Crystal; Space group; Case; Functional; Remark; Result
Ti; P6/mmm; Sb as a dilute alloying solute; ML-DFT-r2SCAN; -; impurity solution energy relative to its pure element -1.33 eV
GaN–a-Ga0.9Y0.1O0.91N0.39 interface; -; -; ML-r2SCAN with hybrid band edges; "a learned potential made the glass; this method failed a lab check"; electron barrier height 0.22 eV
Gd2Ti4O11; C2/c; titanium vacancy hopping, ion charge: 3, path: the easiest; ML-HSE06 on a learned potential's paths; -; migration energy ΔEm 1.84 eV
Pu3Th3Sb4N4; Ibam; -; ML-r2SCAN+rVV10; -; modulus of rigidity (G) 40.2 GPa
NbIrPt2; P4/mmm; -; ML-DFT-r2SCAN; -; B0 299 GPa
C5H8AgBrN2; C2/c; -; ML-DFT-HSE06; -; estimated band-gap energy 4.35 eV
I-42m Cu2ZnSiTe4(103) on P4/nmm ThOSe(001); -; -; ML-r2SCAN+rVV10; this method failed a lab check; W_sep 0.41 J/m2
BaAl4Te7; Pmn21; (120) surface, from the bulk band edges; ML-DFT-HSE06; -; ionization potential (IP) 5.73 eV
amorphous Al55Si30La15 oxynitride with 41% N; -; -; ML-DFT-r2SCAN; a learned potential made the glass; static k value 11.6
amorphous Si92Ti8 oxynitride with 18% N; -; -; ML-DFT-r2SCAN; a learned potential made the glass; static k value 5.22
KCaCl5; Pnma; -; ML-HSEsol; -; estimated band-gap energy 3.89 eV
HfB2/Si(001) stack, with interfacial Bi; -; -; ML-r2SCAN with HSE06 band edges; this method failed a lab check; Schottky barrier height for electrons 0.32 eV
Zn3Be2O5; Pna21; -; ML-DFT-r2SCAN; -; effective hole mass 2.24 m_0
beta-W; -; P as a dilute alloying solute; ML-DFT-r2SCAN; -; impurity solution energy relative to its pure element 0.88 eV
ZnAlPS; Cc; -; ML-DFT-r2SCAN; -; effective hole mass 0.63 m_0
SrTmAgTe3; Cmcm; Ag_{i} migration, ion charge: 1, path: the easiest; ML-r2SCAN+rVV10 on a learned potential's paths; -; migration energy ΔEm 0.60 eV
amorphous GaNbO4 on 4H-SiC; -; -; ML-r2SCAN with hybrid band edges; "a learned potential made the glass; this method failed a lab check"; electron barrier height 0.03 eV
CoPt on AlSb(110); -; -; ML-DFT-r2SCAN; -; interface energy per unit area -0.37 J/m2
Li2Hf2Bi4MoO13; Imm2; -; ML-r2SCAN+rVV10; -; estimated band-gap energy 0.52 eV
HfNi5P2; Immm; -; ML-DFT-r2SCAN; -; plasma energy ħω_p 3.26 eV
Sb7In; P4/mmm; -; ML-DFT-r2SCAN; -; B0 51.9 GPa
Cs2CuCdCl6; I4/mmm; -; ML-r2SCAN+rVV10; -; estimated band-gap energy 0.72 eV
Cr2Be7GaAl2; P-3m1; -; ML-DFT-r2SCAN; -; plasma energy ħω_p 3.21 eV
SrMoF6; R-3; -; ML-r2SCAN+U and HSE06; -; εs 5.56
Mg5NiAg4; P4/mmm; -; ML-DFT-r2SCAN; -; plasma energy ħω_p 7.34 eV
MnInVF6; C2; -; ML-r2SCAN+U+rVV10; -; estimated band-gap energy 1.59 eV
KLiTlCl3; P21/m; -; ML-r2SCAN+rVV10; -; B0 18.8 GPa
LaMg9Rh2; I41/amd; neutral point defect Va_{Mg}, Mg-rich conditions; ML-DFT-r2SCAN; -; defect formation enthalpy ΔHf 1.14 eV
GaPSeS3; P1; -; ML-DFT-r2SCAN; -; high-frequency dielectric constant ε∞ 5.56
Ti2N/GaN(000-1) stack; -; -; ML-DFT-r2SCAN; -; interface energy per unit area -0.05 J/m2
Ba3V2O8; R-3m; Mo on V's site; ML-r2SCAN with HSE06 band edges; further charges may be stable; (0/+1) donor level above the valence band 4.39 eV
(114)-oriented HfGa4Zn3 surface; I4/mmm; -; ML-RPBE; -; adsorption energy of CO calculated with the RPBE functional -1.04 eV